The numbers that follow are not calculations or measurements: all are machine-learned estimates of what the specified method would give. Some random noise has been added.

ML-predicted HSE06 puts the total binding energy for a vacancy decorated with three Bi and one Se on adjacent substitutional sites in Si (remark: all defects neutral) at 8.02 eV.
Next is a cluster of one Bi and three Be substituted next to a vacancy in Ge (Fd-3m) (remark: all defects neutral), where ML-predicted HSE06 puts the cumulative binding energy at about 3.97 eV.
With exchange and correlation described by ML-predicted HSE06, the defect-pair binding energy for the first-neighbour pair formed by an extra Fe atom between lattice sites and an interstitial Ti atom in germanium (remark: all defects neutral) is 2.1 eV.
Checked the ML-predicted HSE06 pair binding energy (neutral charge states, negative if unbound) for germanium with Ta at an interstitial site sitting right next to one Te atom in place of a host Ge atom and got about 1.1 eV.
For an extra Au atom between lattice sites held at a complex of one vacancy and one Al on adjoining lattice sites in Si, the sequential binding energy (energy with which the preformed neutral cluster holds one further neutral interstitial) expected from ML-predicted HSE06 is 4.9 eV.
Within ML-predicted HSE06, the pair dissociation energy (energy needed to split the neutral pair into isolated neutral defects) for one Cl atom in place of a host Ge atom directly beside Al on the Ge sublattice in germanium comes to about 1.34 eV.
The table lists the ML-predicted HSE06 pair binding energy for a complex of the Au_Si substitutional defect and the O interstitial at nearest-neighbour separation in Si (remark: all defects neutral) as 0.1 eV.
Question: For a complex of substitutional Mg on the Si site and one Ru atom in an interstitial position at nearest-neighbour separation in silicon, what is the pair stabilization energy (energy saved by combining two neutral defects into a neutral complex) in ML-predicted HSE06? Answer: 2.1 eV.
Using ML-predicted HSE06, we find that the binding energy (separated minus paired, all defects neutral) for interstitial Zr immediately neighbouring substitutional Sb on the Si site in SiGe (F-43m) is 0.3 eV.
Here the binding energy for a single S interstitial in the first coordination shell of substitutional N on the Si site in silicon (remark: all defects neutral) is given by ML-predicted HSE06 as 2.8 eV.
What does ML-predicted HSE06 give for the sequential binding energy (energy with which the preformed neutral cluster holds one further neutral interstitial) of interstitial O trapped by the vacancy-centred SV cluster in Si? 2.4 eV.
The ML-predicted HSE06 functional places the pair dissociation energy (energy needed to split the neutral pair into isolated neutral defects) for substitutional Nb and substitutional O on neighbouring sites in Ge at 2.89 eV.
The table lists the ML-predicted HSE06 total binding energy (neutral cluster relative to all its separate neutral parts, positive if bound) for a single As2SeV defect in Si as about 6.29 eV.
